Rough figures, taken from calculations and perturbed at random

monoclinic HfO2 [P21/c], F on O's site next to Nb on Hf's site by approximate HSE06 => neutral binding energy 1.28 eV
w-AlN, Be_Al-Si_Al complex by approximate HSE06 => transition level above valence band (+1/0) 0.46 eV
In0.5Ga0.5As, with In and Ga in alternate (001) planes (the real alloy is mostly random), Te on As's site next to a vacancy of As by approximate HSE06 => Fermi-level-dependent binding energy at the valence band's top 0.02 eV
alpha-quartz SiO2, B_Si-K_i pair by approximate HSE06 => charge-neutral pair binding energy 6.81 eV
diamond cubic Si [Fd-3m], As on Si's site next to interstitial N by approximate HSE06 => ε(+2/0) referenced to the valence band edge 0.29 eV
corundum (Al2O3), nearest-neighbor pair of Zn substituting for Al and substitutional C on the O sublattice by approximate HSE06 => ε(+1/-1) above the valence band maximum 3.57 eV
InP, Hf interstitial, q = +4, zinc-blende by approximate HSE06 => diffusion barrier (in all three dimensions) 2.54 eV
rutile TiO2, Au(i) carrying total charge +3 by approximate r2SCAN (remark: The test that the top is a first-order saddle didn't settle) => kinetic barrier to long-range diffusion (along [0 0 1]) 1.58 eV
rhombohedral LaAlO3, magnesium atom occupying an aluminum site next to interstitial hydrogen by approximate HSE06 => binding energy with pair and constituents neutral 5.59 eV
HfZrO4 [Pc], Si substituting for Hf with one La atom in place of a host Hf atom as its nearest neighbour, an ordered alloy by approximate HSE06 (remark: La_Hf–Si_Hf(-1) can rearrange into a lower defect) => equilibrium binding energy at mid-gap 0.47 eV
wurtzite GaN [P63mc], interstitial H atom with one Sc atom in place of a host Ga atom as its nearest neighbour by approximate HSE06 => E(+1/-1) − E_VBM 2.03 eV
InGaZnO4 [P2/m], single H interstitial as a nearest neighbour of the In vacancy, an ordered alloy by approximate HSE06 => binding energy of the pair in charge state -1 2.07 eV